At the ML-r2SCAN+U and HSE06 level, O₂₈Si₈Ti₇V (C2) shows a low-frequency dielectric constant of 9.5.

According to ML-DFT-r2SCAN, a (101) slab of CoNaOSe (P4/nmm) (from the bulk band edges) has an ionization potential (IP) of 4.62 eV.

At the ML-DFT-r2SCAN level, the amorphous SiO₂/HfO₂ interface modified by an oxide layer of 75 at.% Mo and 25 at.% Pr on a cation basis (remark: a learned potential made the glass; this method failed a lab check; the HfO2 is largely crystalline) shows a threshold voltage shift of -0.357 V.

At the ML-r2SCAN+rVV10 level, a (110) slab of magnesium telluride (MgTe) (Imm2) shows a surface energy of 0.43 J/m^2.

At the ML-DFT-r2SCAN level, amorphous 56.9Y₂O₃–30.9SiO₂–5.7Ta₂O₅–6.5SrO (mol%) (remark: a learned potential made the glass) shows a ΔE_form of -3.47 eV/atom.

According to ML-DFT-r2SCAN, BaN₃ScZr (P4/nmm) has a predicted VBM–CBM gap of 1.16 eV.

At the ML-r2SCAN with HSE06 band edges level, the interface between TaNi₂Ga and germanium(111) (remark: this method failed a lab check) shows an electron Schottky barrier of 0.54 eV.

According to ML-DFT-r2SCAN, Rb2InNpO6 (Fm-3m) has a hole effective mass of 2.68 m0.

At the ML-DFT-r2SCAN level, Ca3LaAl2 (P21/m) shows a predicted VBM–CBM gap of 0.00 eV.

At the ML-r2SCAN+U level, Mn₄O₉Sr₅ (P3̄m1) shows an electron effective mass of 0.43 m0.

According to ML-r2SCAN+rVV10, hexagonal zinc oxide (112̄0) with a cubic Ni₃Ge(100) overlayer (remark: this method failed a lab check) has an interface separation energy of 2.28 J/m^2.

At the ML-r2SCAN+rVV10 level, amorphous As₁₉In₁₄Ge₉Te₅₈ (remark: a learned potential made the glass) shows a per-atom formation energy of -0.05 eV/atom.

According to ML-DFT-r2SCAN, Co₄Mn₃Sc₃ (P3m1) has a compression modulus of 106 GPa.

According to ML-r2SCAN+rVV10, copper(001)/B-ended titanium diboride (0001) (aluminium diboride type) (remark: this method failed a lab check) has a work of interfacial separation per unit area of 4.18 J/m^2.

At the ML-DFT-r2SCAN level, Ag5In2O6 (P-31m) shows a predicted VBM–CBM gap of 0.00 eV.

At the ML-DFT-r2SCAN level, As₂BeSr₂ (Pmmn) shows a low-frequency dielectric constant of 15.6.

According to ML-DFT-r2SCAN, a (011̄2) slab of La₃Mg₂Si (R3̄m) has an electron work function of 2.78 eV.

At the ML-RPBE level, a (001) slab of ScZn₄Zr₅ (P4/mmm) shows an energy of hydrogen adsorption with the revised Perdew–Burke–Ernzerhof (RPBE) functional of -0.71 eV.

According to ML-r2SCAN+D3, amorphous Ga₁₄As₇Te₆₃Se₁₆ (remark: a learned potential made the glass) has a ΔE_form of -0.08 eV/atom.

At the ML-DFT-r2SCAN level, MnNiZr (Imma) shows an unscreened plasma frequency of 3.31 eV.

According to ML-DFT-r2SCAN, Nb₃O (Pm3̄n) has a direction-averaged coefficient of linear thermal expansion (CLTE) at room temperature of 6.3 ppm/°C.

According to ML-r2SCAN+rVV10, orthorhombic iron disilicide (110) with a cubic ZrW₂(110) overlayer (remark: this method failed a lab check) has an interface separation energy of 4.73 J/m^2.

At the ML model of the study of a defect (r2SCAN+rVV10, against HSE06's band edges) level, a Ta-for-Sb substitution (Ta_Sb) in S₃Sb₈Se₉ (P1̄) (remark: further charges may be stable) shows an E_form (mid-gap Fermi level, growth conditions favoring the defect) of 1.68 eV.

At the ML-DFT-r2SCAN level, a neutral missing O atom (v_O) in CaHg₂O₂ (C2/c) (in the oxygen-rich limit) shows a ΔE_f of 2.40 eV.

At the ML-DFT-r2SCAN level, I in Ni at 650 K shows a free energy change per solute atom on segregation from the bulk to grain boundaries of -1.32 eV.

At the ML-r2SCAN+rVV10 level, beryllium(0001)/yttrium fluoride (010) (β-YF3 type) (remark: this method failed a lab check) shows a work of interfacial separation per unit area of 0.26 J/m^2.

According to ML-r2SCAN+rVV10, amorphous 70.2SiO₂–23.4MgO–6.4B₂O₃ (mol%) (remark: a learned potential made the glass) has a volumetric mass density of 2.38 g cm⁻³.

At the ML-r2SCAN+rVV10 with HSE06 band edges level, cubic potassium chloride (110)/cubic boron phosphide (111)A, fit 3 shows a valence band discontinuity ΔE_v (positive if higher in KCl) of -2.69 eV.

According to an ML model of a dielectric-dependent hybrid+SOC, KNb0.5Sb0.5O3/PbZr0.5Hf0.5O3 on PbSn0.75Ti0.25O3(001) (remark: this method failed a lab check) has a valence band discontinuity ΔE_v (positive if higher in KNb₀.₅Sb₀.₅O₃) of -1.12 eV.

At the ML-DFT-r2SCAN level, Sr2TmVO6 (Cc) (remark: without LO-TO splitting) shows a highest phonon wavenumber at q = 0 (without LO–TO splitting) of 828 cm⁻¹.

According to ML-r2SCAN+rVV10 with HSE06 band edges, cubic aluminum(111) on triclinic In₄Sn₃O₁₂(001), fit 2 (remark: this method failed a lab check) has an electron Schottky barrier of -0.61 eV.

According to ML-DFT-r2SCAN, La2Zn4Ga3Si (P-4m2) has a formation energy per atom of -0.53 eV/atom.